Estimates for ideal, clean interfaces

W (100) [Pm-3n]/HfSiS (001) [P4/nmm] by estimated r2SCAN+rVV10 => work of separation 2.5 J/m²
Pm-3m SrZrO3(110) on Pm-3m BaZrO3(100) by estimated r2SCAN+rVV10 => work of separation 1.2 J/m²
P63/mmc Pr(0001) on C2221 Y3TaO7(110) by estimated r2SCAN+rVV10 (remark: this method failed a lab check: work of separation) => work of separation 1.9 J/m²
Mo₂N (001) [I4₁/amd]/Cd (10-11) [P6₃/mmc] by estimated r2SCAN+rVV10 => work of separation 2.2 J/m²
Sn (110) [I4₁/amd]/YNi₂ (110) [Fd-3m] by estimated r2SCAN+rVV10 => work of separation 2.8 J/m²
PtGe₂ (110) [Pnnm]/LaLuO₃ (100) [Pnma] by estimated r2SCAN+rVV10 (remark: this method failed a lab check: work of separation) => work of separation 1.2 J/m²
KPrO₂ (10-14) [R-3m]/LiTaO₃ (11-20) [R3c] by estimated r2SCAN+rVV10 => work of separation 1.1 J/m²
Fm-3m Cu(110) on R-3m KTbS2(10-14) by estimated r2SCAN+rVV10 (remark: this method failed a lab check: work of separation) => work of separation 1.2 J/m²